# Machine-learning estimates for materials that may not exist (not first-principles results)

YBa2SbO6 [C2/m]
functional: ML-r2SCAN
elastic constant (C66): 51 GPa

CuAl4Mn3Ti2Ta [Cm]
functional: ML-r2SCAN
elastic constant (C66): 82 GPa

ZnY3Te2 [Immm]
functional: ML-r2SCAN+rVV10
elastic constant (C66): 27 GPa

La2MgRu4P3 [P-4m2]
functional: ML-r2SCAN
elastic constant (C66): 89 GPa

ZnPt2YSi [P4/nmm]
functional: ML-r2SCAN
elastic constant (C66): 17 GPa

Mn2MoAsN [I-42m]
functional: ML-r2SCAN
elastic constant (C66): 67 GPa

PdLa2Sb7 [I41md]
functional: ML-r2SCAN
elastic constant (C66): 27 GPa

Mo2C [Pbcn]
functional: ML-r2SCAN
elastic constant (C66): 169 GPa

In2ZnTe2Se2 [C2]
functional: ML-r2SCAN+rVV10 and r2SCAN
elastic constant (C66): 28 GPa

KSc3S5 [C2/m]
functional: ML-r2SCAN
elastic constant (C66): 30 GPa

Mg2ZnMnO4 [I-42m]
functional: ML-r2SCAN+U
elastic constant (C66): 62 GPa

Sr2InBiN [P21/m]
functional: ML-r2SCAN+rVV10
elastic constant (C66): 26 GPa

NiSbF5 [C2/c]
functional: ML-r2SCAN+rVV10
elastic constant (C66): 11 GPa

Y2LaN [Pnma]
functional: ML-r2SCAN
elastic constant (C66): 34 GPa

Ho3ZrGa3B4W [Pm]
functional: ML-r2SCAN
elastic constant (C66): 116 GPa

Au4Y3Ca [P42/mmc]
functional: ML-r2SCAN
elastic constant (C66): 32 GPa